## rhombohedral GeSb$_{2}$Te$_{4}$(0001) with a hexagonal Ho(10$\bar{1}$1) overlayer, lattice match 2
ML-r2SCAN+rVV10 results
remark: this method failed a lab check
ideal work of separation: 2.23 J/m²

## cubic Co$_{2}$FeGa(110) with a cubic Ir(111) overlayer
ML-r2SCAN+rVV10 results
remark: this method failed a lab check
ideal work of separation: 5.31 J/m²

## Amm2 KNbO3(010) on Cmc21 SrBi2Ta2O9(110)
ML-r2SCAN+rVV10 results
remark: this method failed a lab check
ideal work of separation: 1.47 J/m²

## hexagonal GaN(11$\bar{2}$0) with a trigonal Pr$_{2}$O$_{3}$(0001) overlayer
ML-r2SCAN+rVV10 results
remark: this method failed a lab check
ideal work of separation: 1.98 J/m²

## cubic ZnAl$_{2}$O$_{4}$(110) with a monoclinic GdTaO$_{4}$(001) overlayer
ML-r2SCAN+rVV10 results
remark: this method failed a lab check
ideal work of separation: 2.18 J/m²

## rhombohedral CaPdF$_{6}$(01$\bar{1}$2) with a cubic YZn(111) overlayer
ML-r2SCAN+rVV10 results
remark: this method failed a lab check
ideal work of separation: 6.39 J/m²

## Fd-3m YPt2(111) on Fd-3m HfMo2(111), fit 3
ML-r2SCAN+rVV10 results
remark: this method failed a lab check
ideal work of separation: 5.08 J/m²

## Fd-3m TiW(110) [bcc (110)] on Pnna GeAsSe(001)
ML-r2SCAN+rVV10 results
remark: this method failed a lab check
ideal work of separation: 2.61 J/m²